Surrogate-model predictions

[ML-HSE06] quartz (SiO2) (P3221), single Mg atom replacing Si and a single Fe atom replacing Si on neighbouring sites: binding energy associated with Fe_Si(-1) + Mg_Si(-2) → Fe_Si–Mg_Si(-3) = -1.89 eV